{"compound": "Cs2K2OBr2", "space_group": "Pm", "method": "ML-HSE06 with spin-orbit coupling where it matters, over all directions", "electron effective mass [electron masses]": 0.4}
{"compound": "C2H4O6As2Cu2", "space_group": "P21/c", "method": "ML-r²SCAN+rVV10", "electron effective mass [electron masses]": 1.1}
{"compound": "BaTc(AsO4)2", "space_group": "C2/m", "method": "ML-DFT-r2SCAN", "electron effective mass [electron masses]": 9}
{"compound": "triclinic Sr2PbAlF9", "space_group": "P-1, #2", "method": "ML-r²SCAN+rVV10", "electron effective mass [electron masses]": 1.7}
{"compound": "hexagonal Na2ThF6", "space_group": "P-62m, #189", "method": "ML-DFT-r2SCAN", "electron effective mass [electron masses]": 8}
{"compound": "triclinic HfV2Ag2O8", "space_group": "P-1, #2", "method": "ML-r²SCAN+U", "electron effective mass [electron masses]": 3}
{"compound": "rhombohedral Ni2InSbO6", "space_group": "R3, #146", "method": "ML-r²SCAN+rVV10", "electron effective mass [electron masses]": 0.3}
{"compound": "trigonal BaSrMgF6", "space_group": "P-31c, #163", "method": "ML-DFT-r2SCAN", "electron effective mass [electron masses]": 0.6}
{"compound": "orthorhombic Cs2BeF4", "space_group": "Pnma, #62", "method": "ML-DFT-r2SCAN", "electron effective mass [electron masses]": 0.5}
{"compound": "trigonal ordered RbGeSb0.5As0.5", "space_group": "P3m1, #156", "method": "ML-r²SCAN+rVV10", "electron effective mass [electron masses]": 0.26}
{"compound": "Sb2O3", "space_group": "Pccn", "method": "ML-r²SCAN+rVV10", "electron effective mass [electron masses]": 0.7}
{"compound": "KIrCu2F8", "space_group": "I222", "method": "ML-DFT-r2SCAN", "electron effective mass [electron masses]": 14}
{"compound": "triclinic C8H7NCo", "space_group": "P-1, #2", "method": "ML-r²SCAN+rVV10", "electron effective mass [electron masses]": 6}
{"compound": "monoclinic Ca3OTe2", "space_group": "C2/c, #15", "method": "ML-DFT-r2SCAN", "electron effective mass [electron masses]": 0.6}
{"compound": "In11VW12O48", "space_group": "Cmmm", "method": "ML-r²SCAN+U", "electron effective mass [electron masses]": 3}
{"compound": "monoclinic Si6H7BrCoIr2O3", "space_group": "P2_1/c, #14", "method": "ML-r²SCAN+rVV10", "electron effective mass [electron masses]": 4}